Estimated by a model fitted to DFT

Q: What does ML-estimated r²SCAN+rVV10 give for Ta(110) (Im-3m) grown on Pt2Si3(0001) (P6_3/mmc)?
A: The work of separation is 3.9 J/m^2.

Q: What does ML-estimated r²SCAN+rVV10 give for P63/mmc Ta3AlC2(0001) on 6H SiC(0001)A (remark: this method failed a lab check: work of separation)?
A: The work of separation is 5.17 J/m^2.

Q: What does ML-estimated r²SCAN+rVV10 give for Fe(110) (Im-3m) grown on YPO4(110) (I4_1/amd) (remark: this method failed a lab check: work of separation)?
A: The work of separation is 1.06 J/m^2.

Q: What does ML-estimated r²SCAN+rVV10 give for InAs(111)A (F-43m) grown on InP(111)A (F-43m)?
A: The work of separation is 1.61 J/m^2.

Task: estimate the ML-estimated r²SCAN+rVV10 result for P42/mnm MoO2(100) on P6/mmm ZrB2(11-20).
Answer: work of separation 2.52 J/m^2

Task: estimate the ML-estimated r²SCAN+rVV10 result for MgF2(101) (P4_2/mnm) grown on NdAlO3(0001) (R-3c).
Answer: work of separation 1.52 J/m^2

Q: What does ML-estimated r²SCAN+rVV10 give for R3m BaTiO3(11-20) on Pnma CaZrO3(010)?
A: The work of separation is 1.44 J/m^2.

Task: estimate the ML-estimated r²SCAN+rVV10 result for Ag(111) (Fm-3m) grown on LaRu2(111) (Fd-3m).
Answer: work of separation 1.96 J/m^2

Q: What does ML-estimated r²SCAN+rVV10 give for Pd3Sn(110) (Pm-3m) grown on Ca3VN3(001) (Cmcm) (remark: this method failed a lab check: work of separation)?
A: The work of separation is 2.24 J/m^2.

Task: estimate the ML-estimated r²SCAN+rVV10 result for V2AlC(0001) (P6_3/mmc) grown on NiSi(001) (Pnma).
Answer: work of separation 4.42 J/m^2

Task: estimate the ML-estimated r²SCAN+rVV10 result for Nd2O2Se(0001) (P-3m1) grown on SiO2(001) (I-42d).
Answer: work of separation 2.27 J/m^2

Task: estimate the ML-estimated r²SCAN+rVV10 result for P-3m1 Ag2F(10-10) on P21/m ZrTe3(001).
Answer: work of separation 0.73 J/m^2

Q: What does ML-estimated r²SCAN+rVV10 give for PdCu3(111) (Pm-3m) grown on NaI(100) (Fm-3m) (remark: this method failed a lab check: work of separation)?
A: The work of separation is 0.65 J/m^2.

Q: What does ML-estimated r²SCAN+rVV10 give for Co(0001) on Si3N4(0001) (α-silicon nitride structure) (remark: this method failed its lab check)?
A: The work of separation is 2.67 J/m^2.

Q: What does ML-estimated r²SCAN+rVV10 give for BaHI(001) (P4/nmm) grown on ZrSe2(0001) (P-3m1)?
A: The work of separation is 0.2 J/m^2.

Q: What does ML-estimated r²SCAN+rVV10 give for the La(001)–Zr-terminated SrZrO3(101) interface (remark: this method failed a lab check: a work of adhesion's change between two substrates)?
A: The work of separation is 1.68 J/m^2.

Q: What does ML-estimated r²SCAN+rVV10 give for Fm-3m Yb(100) on I-42d CaGeN2(001) (remark: this method failed a lab check: work of separation)?
A: The work of separation is 2.33 J/m^2.

Q: What does ML-estimated r²SCAN+rVV10 give for R-3m NaHF2(01-12) on R-3m ScAlCO(01-12)?
A: The work of separation is 0.84 J/m^2.

Q: What does ML-estimated r²SCAN+rVV10 give for R-3c Al6Ge5(11-20) on C2221 Y3TaO7(110)?
A: The work of separation is 1.59 J/m^2.

Task: estimate the ML-estimated r²SCAN+rVV10 result for Fm-3m Co2MnGe(110) on P42/mnm RuIn3(101) (remark: this method failed a lab check: work of separation).
Answer: work of separation 2.71 J/m^2

Q: What does ML-estimated r²SCAN+rVV10 give for P6/mmm LaZn5(0001) on Fm-3m Au(111)?
A: The work of separation is 2.81 J/m^2.

Task: estimate the ML-estimated r²SCAN+rVV10 result for Pd(100) (Fm-3m) grown on KF(100) (Fm-3m) (remark: this method failed a lab check: work of separation).
Answer: work of separation 0.44 J/m^2

Q: What does ML-estimated r²SCAN+rVV10 give for ThRh3(111) (Pm-3m) grown on SrCaGe(100) (Pnma) (remark: this method failed a lab check: work of separation)?
A: The work of separation is 1.76 J/m^2.

Q: What does ML-estimated r²SCAN+rVV10 give for Ag2F(10-10) (P-3m1) grown on TaTe4(100) (P4/mcc)?
A: The work of separation is 0.76 J/m^2.